ML-r²SCAN with HSE06's shift gives a-Si23.7Sr5W4.7O66.6 (remark: a learned potential made the glass; this method failed a lab check) a predicted optical band gap E_g from the Tauc plot of 4.78 eV.